BaPbGeO4 (P212121) was studied in ML-DFT (r2SCAN), where its K0 equals 53 GPa.
Within ML-DFT (r2SCAN), CaAl9Ni2AgPt (Cm) is found to have a K0 of 106 GPa.
Within ML-DFT (r2SCAN), GePo7O16 (C2) is found to have a K0 of 64 GPa.
Within ML-DFT (r2SCAN), Ti6Mo4P2CN11 (P-3m1) is found to have a K0 of 218 GPa.
Within ML-DFT (r2SCAN), Be26O25 (R-3) is found to have a K0 of 200 GPa.
Within ML-DFT (r2SCAN), Li2Cd5O5 (P3m1) is found to have a K0 of 90 GPa.
HfAs2O5 (C2/c) was studied in ML-r2SCAN+U, where its K0 equals 43.6 GPa.
Zn3Te2Se (Imm2) was studied in ML-r2SCAN+rVV10, where its K0 equals 56 GPa.
Within ML-DFT (r2SCAN), LaNb7Ga5B7 (I41/amd) is found to have a K0 of 174 GPa.
Sr2Al3Si (P-6m2) was studied in ML-DFT (r2SCAN), where its K0 equals 49.8 GPa.
Mg2TaZnGa8 (P4/m) was studied in ML-DFT (r2SCAN), where its K0 equals 79 GPa.
Within ML-DFT (r2SCAN), FeP2S4 (C2/m) is found to have a K0 of 23.7 GPa.